A fitted model's guesses for possibly hypothetical materials (not simulated directly).

| Formula | Symmetry | Theory | Remark | Predicted direct band gap [eV] |
|---|---|---|---|---|
| SnBi₂O₄ | P2₁/c | ML-HSE06 | - | 2.25 |
| MgFeF₅ | C2/c | ML-r2SCAN+U | - | 3.70 |
| LiAgMnI₄ | Imma | ML-HSE06 | - | 3.45 |
| AuO₂F | Cc | ML-r2SCAN | - | 1.04 |
| KMnHS | P3m1 | ML-HSE06 | - | 3.71 |
| NaMnMoO₅ | Cm | ML-HSE06 | - | 2.79 |
| ordered SnTe₀.₂S₀.₈ | Ama2 | ML-HSE06 | - | 0.93 |
| Fr₃Rb₉Br₈Cl₄ | C2/c | ML-r2SCAN+rVV10 | - | 4.60 |
| Ca2MoO5 | P212121 | ML-r2SCAN+U | - | 3.03 |
| Mo₁₂Pb₃I₁₄N₄O₇ | P-1 | ML-HSE06 | - | 1.66 |
| Hf₃GeO₈ | P1 | ML-r2SCAN | - | 4.89 |
| sodium hafnate (Na₂HfO₃) | P2₁ | ML-HSE06 | - | 5.80 |
| Ag₂Al₂O₇ | C2/m | ML-r2SCAN+U | - | 0.92 |
| Lu2Th2Hg3Pt3S7O6 | P1 | ML-r2SCAN | - | 1.33 |
| SnRuSe₃S | P4₁22 | ML-r2SCAN+rVV10 | - | 0.59 |
| La₃Tb₃Ta₂O₁₄ | C2/m | ML-HSE06 | 4f levels left out | 5.16 |
| Ac3LaSc4S4O8 | P-1 | ML-HSE06 | - | 3.80 |
| PtTeICl | P2₁/m | ML-HSE06 | - | 1.22 |
| SrBa₂Te₃ | P-3m1 | ML-HSE06 | - | 2.84 |
| MnVTe2AsPdO12 | P21/c | ML-r2SCAN+U | - | 0.85 |
| AgPS₃ | P4₂/mnm | ML-r2SCAN+rVV10 | - | 1.93 |
| hydrogen chloride (HCl) | Cmcm | ML-HSE06 | - | 7.46 |
| Li₂BiCo₃O₈ | R-3m | ML-r2SCAN+U | - | 1.47 |
| AsTeCl | R3m | ML-HSE06 | - | 1.79 |
| AgAlO2 | P63/mmc | ML-r2SCAN+U | - | 2.93 |
| LiNbTeO₆ | P2₁/m | ML-HSE06 | - | 4.17 |
| CaCu₃Ga₂Ta₂O₁₂ | Pn-3 | ML-HSE06 | - | 4.00 |
| Fr₂ThS₃ | P2₁/m | ML-HSEsol | - | 3.43 |
| La5Pr6Lu5O24 | P-1 | ML-r2SCAN | 4f levels left out | 4.41 |
| C₁₂H₁₆AlN₂O₈ | P-1 | ML-HSE06 | - | 4.47 |
| RbPTe₄ | P4/nbm | ML-HSE06 | - | 1.32 |
| C5F7PO | P21/c | ML-HSE06 | - | 4.94 |